Estimates for ideal, clean interfaces

| Compound | Functional | Interfacial work of separation [J/m²] |
|---|---|---|
| Fm-3m Co2FeAl(111) on P-62m Pd2Ge(10-10) | ML-r2SCAN+rVV10 | 3.77 |